Predictions of a model fitted to DFT for real and hypothetical materials:

SrSbAsO6 [P312, no. 149] was studied in ML-r2SCAN, where its hole effective mass along c equals 5.8 m_0.
Ag3NbTe2S2 [C2/m, no. 12] was studied in ML-r2SCAN+rVV10, where its hole effective mass along c equals 0.69 m_0.
Within ML-r2SCAN+rVV10, Ba4Sb2O [Pm, no. 6] is found to have a hole effective mass along c of 1.42 m_0.
Within ML-r2SCAN, AsO2F [Pnna, no. 52] is found to have a hole effective mass along c of 7.5 m_0.
CsCuSi4H2 [P-1] was studied in ML-r2SCAN, where its hole effective mass along c equals 0.89 m_0.
Within ML-r2SCAN+U, the magnesium cobalt palladium fluoride MgCoPdF6 [P-31c, no. 163] is found to have a hole effective mass along c of 6.6 m_0.
C8H8Cl2N4Ca [R3m, no. 160] was studied in ML-r2SCAN+rVV10, where its hole effective mass along c equals 3.2 m_0.
the barium lead oxide Ba2Pb3O8 [C2/m, no. 12] was studied in ML-r2SCAN, where its hole effective mass along c equals 3.3 m_0.
SrZrSeO6 [P-31c, no. 163] was studied in ML-r2SCAN, where its hole effective mass along c equals 6.4 m_0.
Within ML-r2SCAN, Sr2Mg(OH)6 [P2_1/c, no. 14] is found to have a hole effective mass along c of 4.3 m_0.
Within ML-r2SCAN, KVCl7 [P21/c] is found to have a hole effective mass along c of 6.2 m_0.
Within ML-r2SCAN+rVV10, AcSBr [P-6m2, no. 187] is found to have a hole effective mass along c of 0.55 m_0.